Estimated by a model fitted to DFT

ML-estimated HSE06 run on antiferrodistortive SrTiO3, Mg dopant on a Sr site paired with a Mn dopant on a Sr site (MgSr–MnSr) (remark: shallow levels aren't counted) finished: trap level Et − Ev (+/0) = 1.2 eV
ML-predicted HSE06 run on monoclinic HfO2 in P2_1/c, no. 14, Ba dopant on a Hf site paired with a Co interstitial defect (Ba_{Hf}–Co_{i}) (remark: shallow levels aren't counted) finished: trap level Et − Ev (2-/3-) = 5.39 eV
ML-HSE06 run on low quartz (SiO2), Be dopant on a Si site paired with a Sn dopant on a Si site (BeSi–SnSi) (remark: shallow levels aren't counted) finished: trap level Et − Ev (+/0) = 0.2 eV
ML-estimated HSE06 run on bixbyite In2O3, Hf dopant on an In site paired with a S dopant on an O site (HfIn–SO) (remark: shallow levels aren't counted) finished: trap level Et − Ev (3+/+) = 1.25 eV